Machine-learning estimates, not calculations

YRh2(110) [Fd-3m]/B6P(10-11) [R-3m] interface by ML-r2SCAN+rVV10 (remark: this method failed a lab check: work of separation) -> W_sep 4.5 J m⁻²